Please note that all values here are machine-learned estimates of the indicated method's results, not actual calculations or measurements. Some random noise has been added.

The neutral-pair binding energy for an interstitial Cu atom next to the Mn-on-In substitution in InP (F-43m), according to ML-estimated HSE06, is 0.6 eV.
According to ML-estimated HSE06, the defect binding energy (pair and separate parts all uncharged, positive means bound) for a defect pair in GaAs (F-43m) with a vacancy left by a missing Ga atom next to La substituting for Ga equals about 1.3 eV.
Modelling a complex of Mo on a host lattice site and the vanadium interstitial at nearest-neighbour separation in Si (Fd-3m) with ML-estimated HSE06, one finds that the binding energy (neutral pair relative to its separate neutral parts, positive if bound) is 2.0 eV.
For S occupying one Si site adjacent to interstitial F in SiGe, ordered as zinc blende (the real alloy is random), ML-estimated HSE06 gives the binding energy (separated minus paired, all defects neutral) as 1.8 eV.
